Estimates from a network trained on simulations for possibly hypothetical materials (not calculations):

[ML-r²SCAN+rVV10 with HSE06 band edges] Cccm SrGa2Te4(010) on Fdd2 Ag2O3(110): valence band lineup (film measured from the substrate) = 1.01 eV
[ML-r²SCAN] AuGeS4Tb (101) in P21: surface energy σ = 0.32 J m-2
[ML-r²SCAN] Ga2Zn in Fm-3m (remark: without LO-TO splitting): ω_max(Γ) = 166 cm-1
[ML-DD-r²SCANH with spin-orbit coupling] K2O7Te2 in Imma: estimated E_gap = 3.97 eV
[ML-r²SCAN with HSE06 band edges] InGeTaO6 in P422, Mg on In's site, in the growth that favours it most (remark: further charges may be stable): defect formation energy at mid-gap = 0.39 eV
[ML-GGA-PBEsol] CInTi6 in P2/m: K0 = 127 GPa
[ML-r²SCAN] CoPd3 in P63/mmc: estimated E_gap = 0.00 eV
[ML-r²SCAN+U] AgCoO4Pa in Imma: effective hole mass = 3.8 m₀
[ML-r²SCAN+rVV10 with HSE06 band edges] CrB-type NiB(010)/B3 BeTe(110) (remark: this method failed a lab check): n-type barrier height = 1.61 eV
[ML-r²SCAN] zinc gallate in Imma: optical dielectric constant = 4.02
[ML-r²SCAN+rVV10] amorphous Hf84La12Al4 oxide (remark: a learned potential made the glass): formation energy per atom = -3.73 eV per atom
[ML-r²SCAN+rVV10 with HSE06 band edges] Sn(100) deposited on LaPO4(001): n-type barrier height = 3.18 eV
[ML-r²SCAN] Mo6N15Ta4Ti2Y3 in P-62m: shear modulus G = 176 GPa
[ML-r²SCAN] glassy Ta–La–O (26.5 at.% Ta, 2.9 at.% La and 70.6 at.% O) (remark: a learned potential made the glass): zero-frequency dielectric constant = 19.4
[ML-r²SCAN] Be3Al4O9 in P-1: r2SCAN electronic dielectric constant = 2.99
[ML-HSE] silver(I) oxide in Fm-3m: optical dielectric constant = 5.95
[ML-r²SCAN, quasi-harmonic to first order] Cu10Mn21Ni8Sr5Zn4 in P4mm: r²SCAN orientation-averaged coefficient of linear thermal expansion at room temperature = 15.5 10⁻⁶/K
[ML-r²SCAN with HSE06 band edges] copper gallium oxide in R-3m, substitutional Mg on the Ga site, in the growth that favours it most (remark: further charges may be stable): defect formation energy at mid-gap = -0.19 eV
[ML-r²SCAN+U] Cs2MnO8W2 in Cmc21: effective hole mass = 31.8 m₀
[ML-r²SCAN+D3] glassy GaAsSbSe (atomic ratio Ga:As:Sb:Se = 6:37:25:32) (remark: a learned potential made the glass): formation energy per atom = -0.07 eV per atom
[ML-r²SCAN] Cs2AgF4 in I4/mmm (remark: without LO-TO splitting): ω_max(Γ) = 379 cm-1
[ML-r²SCAN] CrO6Zn3 in Pa-3, (Zn_Cr + Cr_Zn) defect complex, charge: 0: formation energy of a pair of neighbouring anti-site defects = 2.06 eV
[ML-r²SCAN+U] CoInLaO5 in P-1: K0 = 116 GPa
[ML-r²SCAN+rVV10] Pnnm OsAs2(010) on Pm-3m ScPt(111) (remark: this method failed a lab check): work of separation (WoS) = 2.44 J m-2
[ML-r²SCAN with HSE06 band edges] Ti3Pt5 on top of Si(001), with segregated Ti (remark: this method failed a lab check): n-type barrier height = 0.53 eV
[ML-r²SCAN] W in Im-3m, dilute Bi solute: E_sol relative to the pure solute element = 3.99 eV
[ML-r²SCAN on a learned potential's paths] Ca6In5N in R-3c, V_N migration, path: the easiest: activation energy for migration = 2.21 eV
[ML-r²SCAN] LaNi3 on top of AlP(110): interface energy per unit area = -0.53 J m-2
[ML-r²SCAN+rVV10] CuSb2F12 in P-1, (100) surface: surface energy σ = 0.23 J m-2
[ML-r²SCAN] PtRhTe in Pca21: K0 = 162 GPa
[ML-r²SCAN] MgMn2CuNiN3 in Pm: estimated E_gap = 0.00 eV
[ML-GGA-PBEsol] Pd3Pt in Pmmm: room-temperature resistivity = 9.9 μΩ cm